ML estimates for known or invented materials (not calculations):

Calculations on PdMoF6 (R-3) with ML-HSE06 yield a high-frequency polarizability α∞ of 11.7 Å³ per formula unit.
Calculations on Y2CuF8 (C2/m) with ML-HSE06 yield a high-frequency polarizability α∞ of 10.4 Å³ per formula unit.
Calculations on Sr2La7In7Cu14Ag2O38 (Pna21) with ML-r2SCAN yield a high-frequency polarizability α∞ of 61.1 Å³ per formula unit.
Calculations on Al5Sc2Se5Br15N3 (P21) with ML-HSE06 yield a high-frequency polarizability α∞ of 78 Å³ per formula unit.
With ML-HSE06, we obtain for Ag2Cr2SrK2F16 (P1) a high-frequency polarizability α∞ of 28.4 Å³ per formula unit.
Calculations on WBeRb4S6 (P-6c2) with ML-r2SCAN yield a high-frequency polarizability α∞ of 41.6 Å³ per formula unit.
With ML-r2SCAN, we obtain for Na2SbF5 (sodium pentafluoroantimonate) (P212121) a high-frequency polarizability α∞ of 8.3 Å³ per formula unit.
Calculations on MoScAcO6 (P312) with ML-HSE06 yield a high-frequency polarizability α∞ of 16.6 Å³ per formula unit.
Calculations on Nd(OH)2Cl (neodymium dihydroxychloride) (P21/m) with ML-r2SCAN and r2SCAN+rVV10 yield a high-frequency polarizability α∞ of 7.9 Å³ per formula unit.
With ML-r2SCAN and r2SCAN+rVV10, we obtain for Mg2SSe (P3m1) a high-frequency polarizability α∞ of 11.7 Å³ per formula unit.
With ML-HSE06, we obtain for V2Mg2CuO8 (P21/c) a high-frequency polarizability α∞ of 16.6 Å³ per formula unit.
Calculations on GaCu2BO4 (P-3m1) with ML-r2SCAN yield a high-frequency polarizability α∞ of 10.5 Å³ per formula unit.
With ML-r2SCAN+U and HSE06, we obtain for CoCs3F6 (C2/m) a high-frequency polarizability α∞ of 15.0 Å³ per formula unit.
With ML-r2SCAN+U and HSE06, we obtain for Rh4CoSc3Mg12O24 (C2/m) a high-frequency polarizability α∞ of 49.4 Å³ per formula unit.
With ML-HSE06, we obtain for ZnMg4Se5 (P3m1) a high-frequency polarizability α∞ of 32.8 Å³ per formula unit.
Calculations on Zn3Sr3Ba15As8P6 (P21/c) with ML-r2SCAN and r2SCAN+rVV10 yield a high-frequency polarizability α∞ of 85 Å³ per formula unit.
With ML-r2SCAN, we obtain for TaBe4LiO7 (P63mc) a high-frequency polarizability α∞ of 11.9 Å³ per formula unit.
Calculations on Sr5Nb2O10 (Cmc21) with ML-HSE06 yield a high-frequency polarizability α∞ of 29.7 Å³ per formula unit.
Calculations on PdRaBaO3 (C2/m) with ML-r2SCAN yield a high-frequency polarizability α∞ of 15.3 Å³ per formula unit.
With ML-HSE06, we obtain for Cu3ZnO6H6F2 (R-3m) a high-frequency polarizability α∞ of 15.8 Å³ per formula unit.
With ML-r2SCAN, we obtain for Ni3NbMg2Sb3 (Cc) a high-frequency polarizability α∞ of 30.8 Å³ per formula unit.
Calculations on SrZnS2O8 (R-3) with ML-r2SCAN yield a high-frequency polarizability α∞ of 12.6 Å³ per formula unit.
With ML-HSE06, we obtain for Be2ZnTe3 (I-4m2) a high-frequency polarizability α∞ of 23.5 Å³ per formula unit.
With ML-HSE06, we obtain for PbRb2Si3O9 (P63/m) a high-frequency polarizability α∞ of 19.7 Å³ per formula unit.
Calculations on ZnMgSi2As4 (I-4) with ML-r2SCAN yield a high-frequency polarizability α∞ of 32.6 Å³ per formula unit.
Calculations on Ba3O(SO4)2 (P21/m) with ML-HSE06 yield a high-frequency polarizability α∞ of 19.6 Å³ per formula unit.
Calculations on VIn4Se7 (Cmcm) with ML-HSE06 yield a high-frequency polarizability α∞ of 52.3 Å³ per formula unit.
Calculations on Mn4MgSb3F20 (C2/c) with ML-HSE06 yield a high-frequency polarizability α∞ of 30.6 Å³ per formula unit.
With ML-r2SCAN and r2SCAN+rVV10, we obtain for AgDyTe2 (P-421m) a high-frequency polarizability α∞ of 20.7 Å³ per formula unit.
With ML-HSE06, we obtain for WVCa2O6 (C2/m) a high-frequency polarizability α∞ of 18.2 Å³ per formula unit.
Calculations on Cs2MnF6 (Pc) with ML-r2SCAN+U and HSE06 yield a high-frequency polarizability α∞ of 11.9 Å³ per formula unit.
Calculations on K4P2Se6·4H2O (Cmce) with ML-HSE06 yield a high-frequency polarizability α∞ of 24.9 Å³ per formula unit.